Machine-learning estimates, not calculations

Q: What does surrogate HSE06 give for substitutional gallium on the oxygen sublattice next to antimony replacing a tin atom in rutile SnO2?
A: The energy gain upon Ga_O(+3) + Sb_Sn(+1) → Ga_O–Sb_Sn(+4) is -0.8 eV.

Q: What does ML-estimated HSE06 give for Hf on Ga's site next to Ta on Ga's site in β-Ga2O3?
A: The binding energy of the pair in charge state +2 is -0.27 eV.

Task: estimate the ML-estimated HSE06 result for substitutional Sc on the Ti sublattice next to Zn replacing a Sr atom in tetragonal SrTiO3.
Answer: binding energy (positive if they attract) (Sc_Ti(-1) + Zn_Sr(-2) → Sc_Ti–Zn_Sr(-3)) -0.11 eV

Q: What does surrogate HSE06 give for interstitial Li next to interstitial N in monoclinic HfO2?
A: The charge-conserving binding energy for Li_i(+1) + N_i(-3) → Li_i–N_i(-2) is 1.29 eV.

Q: What does ML-HSE06 give for B at a site normally held by Al with one C atom in place of a host O atom as its nearest neighbour in alpha-Al2O3?
A: The binding energy at E_F = mid-gap is 1.1 eV.

Task: estimate the ML-estimated HSE06 result for the first-neighbour pair formed by Si at a site normally held by O and Zn at a site normally held by Si in orthorhombic Si2N2O.
Answer: defect-pair binding energy for Si_O(-2) + Zn_Si(-2) → Si_O–Zn_Si(-4) -1.59 eV

Q: What does ML-estimated HSE06 give for a C_Si substitution next to lithium substituting for silicon in beta-Si3N4?
A: The binding energy of the pair in charge state -5 is -1.43 eV.

Q: What does ML-predicted HSE06 give for Sc on Si's site next to Si on Hf's site in hafnon (HfSiO4)?
A: The binding energy of the pair in charge state -2 is 0.47 eV.

Q: What does surrogate HSE06 give for the Be_Hf-Ga_Hf complex in HfZrO4 (space group Pc) (an ordered alloy)?
A: The binding energy associated with Be_Hf(+1) + Ga_Hf(-1) → Be_Hf–Ga_Hf(0) is 1.19 eV.

Task: estimate the estimated HSE06 result for the nearest-neighbour configuration of an empty Ti lattice site and interstitial Na in rutile TiO2.
Answer: Fermi-level-dependent binding energy at the host's own trapped hole's level 0.63 eV

Task: estimate the ML-predicted HSE06 result for a nearest-neighbor pair of oxygen on the nitrogen site and aluminum replacing a boron atom in h-BN.
Answer: binding energy (positive if they attract) (between neutral defects) 2.38 eV

Q: What does estimated HSE06 give for substitutional As on the Si sublattice next to interstitial Na in silicon?
A: The binding energy (positive if they attract) (between neutral defects) is 0.09 eV.

Q: What does ML-predicted HSE06 give for one Se atom in place of a host O atom paired with one Si atom in place of a host Ge atom at nearest-neighbour distance in rutile GeO2?
A: The binding energy with pair and constituents neutral is -0.11 eV.

Task: estimate the ML-estimated HSE06 result for a complex of Sc on the Si sublattice and one H atom in an interstitial position at nearest-neighbour separation in 4H-SiC (space group P63mc).
Answer: binding energy associated with Sc_Si(-1) + H_i(+1) → Sc_Si–H_i(0) 1.69 eV

Q: What does surrogate HSE06 give for the Sb_C substitutional defect and a single Mo atom replacing C on neighbouring sites in cubic diamond (C)?
A: The neutral binding energy is 2.15 eV.

Q: What does ML-estimated HSE06 give for the Ca_Si-O_i complex in quartz (SiO2) (space group P3221)?
A: The complex binding energy, Ca_Si(-2) + O_i(0) → Ca_Si–O_i(-2) is 0.96 eV.

Task: estimate the ML-HSE06 result for the nearest-neighbour configuration of one B atom in place of a host Mg atom and a single Co interstitial in rock-salt MgO.
Answer: neutral-state association energy 2.59 eV

Q: What does ML-estimated HSE06 give for substitutional Y on the La site next to S occupying one O site in hexagonal La2O3?
A: The binding energy of the +4 complex is 0.58 eV.

Task: estimate the ML-predicted HSE06 result for a single As atom replacing Zr directly beside the Zr monovacancy in monoclinic ZrO2.
Answer: binding energy of the -3 complex 1.59 eV

Task: estimate the ML-HSE06 result for the Hf_Ga-O_N pair in wurtzite GaN.
Answer: charge-neutral pair binding energy -0.25 eV

Q: What does surrogate HSE06 give for substitutional B on the Zn sublattice paired with a S_O substitution in wurtzite ZnO?
A: The energy released by the reaction B_Zn(+1) + S_O(0) → B_Zn–S_O(+1) is 0.39 eV.

Task: estimate the estimated HSE06 result for As at a Zn site paired with Be on the In site in InGaZnO4 (space group P2/m) (an ordered alloy).
Answer: equilibrium binding energy at the valence band's top 0.07 eV

Task: estimate the estimated HSE06 result for the I_Ge-Ni_i pair in diamond-cubic Ge (space group Fd-3m).
Answer: reaction energy gain for I_Ge(+2) + Ni_i(0) → I_Ge–Ni_i(+2) 0.02 eV

Task: estimate the surrogate HSE06 result for I on O's site next to interstitial O in bixbyite In2O3 (space group Ia-3).
Answer: binding energy for E_F pinned at mid-gap 0.4 eV